Machine-learning estimates, not calculations

{"compound": "orthorhombic Y₃Ge₅(001)/cubic platinum(100) junction", "method": "ML-predicted r²SCAN+rVV10", "work of separation [J/m²]": 4.76}
{"compound": "cubic tetrairon nitride (100)/hexagonal Ti₂AlN(0001) junction", "method": "ML-predicted r²SCAN+rVV10", "work of separation [J/m²]": 5.04}
{"compound": "Pm-3m ZrRu(100) on Fm-3m LaS(100)", "method": "ML-predicted r²SCAN+rVV10", "work of separation [J/m²]": 2.6}
{"compound": "titanium disilicide (010) [Cmcm]/cubic potassium fluoride (100) junction", "method": "ML-predicted r²SCAN+rVV10", "remark": "this method failed a lab check: work of separation", "work of separation [J/m²]": 0.42}
{"compound": "cubic rhodium silicide (100)/cubic silver(100) junction", "method": "ML-predicted r²SCAN+rVV10", "work of separation [J/m²]": 2.14}
{"compound": "hexagonal Mo₂GaC(0001)/cubic TiIr₃(111) junction", "method": "ML-predicted r²SCAN+rVV10", "work of separation [J/m²]": 5.68}
{"compound": "cubic LuPd(111)/cubic NbIr₃(111) junction", "method": "ML-predicted r²SCAN+rVV10", "work of separation [J/m²]": 3.71}
{"compound": "cubic cobalt aluminide (110)/orthorhombic scandium monogermanide (001) junction", "method": "ML-predicted r²SCAN+rVV10", "work of separation [J/m²]": 2.76}
{"compound": "orthorhombic tungsten ditelluride (001)/hexagonal holmium(0001) junction", "method": "ML-predicted r²SCAN+rVV10", "work of separation [J/m²]": 1.79}
{"compound": "tetragonal NbIr(100)/orthorhombic lanthanum chromite (001) junction", "method": "ML-predicted r²SCAN+rVV10", "remark": "this method failed a lab check: work of separation", "work of separation [J/m²]": 3.32}
{"compound": "CoAl(110) on CeO2(110) (fluorite structure)", "method": "ML-predicted r²SCAN+rVV10", "remark": "this method failed a lab check: a work of adhesion's change between two substrates", "work of separation [J/m²]": 1.56}
{"compound": "cubic MgPd(100)/orthorhombic antimony trisulfide (100) junction", "method": "ML-predicted r²SCAN+rVV10", "remark": "this method failed a lab check: work of separation", "work of separation [J/m²]": 1.51}